Crystal, Symmetry, Theory, Predicted E_gap [eV]
SnLa2O4, #166, ML-r2SCAN+U, 1.99